* F₂O₆Pd in P1̄, #2: ML-r2SCAN+rVV10 bulk modulus 18.2 GPa
* InPS₄ in I4̄, #82, S vacancy: ML-DD-RSH-CAM (remark: further charges may be stable) transition level above valence band (0/-1) 2.99 eV
* GaSe monolayer contacted by ZrSiS: ML-r2SCAN+rVV10 unrelaxed work of separation 0.27 J/m²
* Ca in Co at 800 K: ML-r²SCAN free energy of segregation to grain boundaries -1.47 eV
* Y in Au at 700 K: ML-r²SCAN free energy of segregation to grain boundaries -0.41 eV
* MoTe₂ in R3m, #160, Mo self-interstitial: ML-r2SCAN+rVV10 with HSE06 band edges (remark: further charges may be stable) transition level above valence band (+1/0) 0.90 eV
* Cl₆Co₃O₄Pt₄Se₄ in Imm2, #44: ML-HSE electronic permittivity 6.24
* amorphous Si₂Bi₂O₇ on top of 4H-SiC: ML-r2SCAN with hybrid band edges (remark: a learned potential made the glass; this method failed a lab check) electron barrier 0.46 eV
* BiCuO₆Pt in P3̄1c, #163: ML-r²SCAN (remark: without LO-TO splitting) top optical phonon 581 cm⁻¹
* SeV(100) surface in Fm3̄m, #225: ML-r2SCAN+rVV10 ionization potential 4.28 eV
* As₅Sb₄₀Se₅₅ glass (at.%): ML-r2SCAN+rVV10 (remark: a learned potential made the glass) Young's modulus 19.4 GPa
* V3Ni on amorphous ZrO2: ML-r²SCAN (remark: a learned potential made the glass) unrelaxed work of separation 3.43 J/m²